# Output of a DFT surrogate for known or invented materials (not first-principles results)

ML-r²SCAN run on Zn2As3IrS8 (P4/mmm, tetragonal) finished: θ_Debye = 293 K
ML-r²SCAN run on LiAg2F6 (P3, trigonal) finished: θ_Debye = 285 K
ML-r²SCAN run on Mg6Ta3Ti5Zn2Ag3 (P4/mmm, tetragonal) finished: θ_Debye = 333 K
ML-r²SCAN+U run on Fe2(HAsO3)F2 (Pnma, orthorhombic) finished: θ_Debye = 402 K
ML-r²SCAN run on AgGaW2O8 (C2/c, monoclinic) finished: θ_Debye = 352 K
ML-r²SCAN run on Y2Pd2Cu3 (C2/m, monoclinic) finished: θ_Debye = 266 K
ML-r²SCAN run on Sc4PtSi3 (P4/mmm, tetragonal) finished: θ_Debye = 393 K
ML-r²SCAN run on Gd7YGa8O24 (Cm, monoclinic) finished: θ_Debye = 503 K
ML-r²SCAN run on BiRhRuO6 (Cc, monoclinic) finished: θ_Debye = 399 K
ML-r²SCAN run on Sr2NiGe3 (Fmmm, orthorhombic) finished: θ_Debye = 323 K
ML-r²SCAN run on RbBeF3 (P-1) finished: θ_Debye = 255 K
ML-r²SCAN run on Ru5Ag4In (P4/mmm, tetragonal) finished: θ_Debye = 316 K